Estimated by a model fitted to DFT

{"compound": "Pt2B(0001)/ZrTe(10-10) stack", "method": "ML-predicted r2SCAN+rVV10", "work of separation [J/m²]": 1.53}